## amorphous Na17As24S34Te25
ML-r2SCAN+rVV10 results
remark: a learned potential made the glass
Young's modulus: 19.3 GPa

## NiMn₂Ge(101) surface (P4/mmm, tetragonal)
ML-r2SCAN results
surface energy: 1.50 J/m2

## PdCuSc(0001) surface (P-6m2, hexagonal)
ML-r2SCAN results
surface energy: 1.39 J/m2

## a-Te₂₅.₅Al₉.₄O₆₅.₁
an ML model of a learned potential results
density: 4.28 g/cm³

## Ti₃O₃N (Cm, monoclinic), interstitial oxygen diffusion, path: the easiest
ML-r2SCAN+rVV10 on a learned potential's paths results
migration barrier: 0.79 eV

## amorphous Sn69As26Bi5 oxide
ML-r2SCAN+rVV10 results
remark: a learned potential made the glass
Young's modulus: 99 GPa

## C₈H₁₂S₈O₅ (P-1, triclinic)
ML-HSE06 results
estimated band gap: 2.78 eV

## CdYRbS₃ (Cmcm, orthorhombic)
ML-G0W0 with spin-orbit coupling results
estimated band gap: 4.32 eV

## amorphous germanium-arsenic-tellurium-selenium (13 at.% Ge, 52 at.% As, 30 at.% Te and 5 at.% Se)
an ML model of a learned potential results
density: 4.97 g/cm³

## Pt₃Ir₈Al₆TaHf₂(113) surface (P4/mmm, tetragonal)
ML-r2SCAN results
surface energy: 2.11 J/m2

## IrZrNd(103) surface (P4/nmm, tetragonal)
ML-r2SCAN results
work function: 3.19 eV

## amorphous Fe75F16Hf9
ML-r2SCAN results
remark: a learned potential made the glass
density: 8.17 g/cm³

## CuZn₃MgO₅ (C2/m, monoclinic)
ML-r2SCAN results
static dielectric constant: 13.2

## Te₂SO₇ (Pmn2₁, orthorhombic), scandium substituting for tellurium
ML-HSE06 results
remark: further charges may be stable
transition level above valence band (0/-1): 0.70 eV

## In₅IrLa₃ (P-62m, hexagonal)
ML-r2SCAN results
formation energy: -0.71 eV/atom

## Ta3Mn8Si (P3m1), (0001) surface
ML-r2SCAN results
surface energy: 2.31 J/m2